Estimates, from a fitted model

NaFe<sub>2</sub>P<sub>2</sub> (sodium iron phosphide) is associated with an ML-estimated Debye temperature of 417 K.
tetragonal Ca<sub>2</sub>SeO (P4/nmm) is associated with an ML-estimated energy gap of 4.42 eV.
cubic Pt<sub>2</sub>Zn<sub>3</sub>Ge (platinum zinc germanide) (Fd-3m) is associated with an ML-estimated enthalpy of formation of -0.49 eV/atom.
VO2F is associated with an ML-estimated bulk modulus B of 28.9 gigapascals.
the Gd-Ho-Au compound GdHoAu<sub>4</sub> is associated with an ML-estimated C11 of 170 GPa.
YB<sub>2</sub>Ir<sub>2</sub>N is associated with an ML-estimated polycrystalline shear modulus of 88 GPa.
Ba2BrF3 is associated with an ML-estimated melting point of 1400 K.
Nd<sub>3</sub>Sb<sub>5</sub> (neodymium antimonide) is associated with an ML-estimated Debye temperature of 221 K.
Cr3ICl12 is associated with an ML-estimated enthalpy of formation of -1.09 eV/atom.
La0.4Gd2.6SbO7 is associated with an ML-estimated Young's modulus of 160 GPa.
RuGe<sub>0.1</sub>Sb<sub>2</sub>Te<sub>0.9</sub> is associated with an ML-estimated lattice thermal conductivity of 0.58 W m⁻¹ K⁻¹.
tetragonal CuBF<sub>4</sub>ClO<sub>4</sub> (P4/n) is associated with an ML-estimated lattice parameter a of 6.62 angstroms.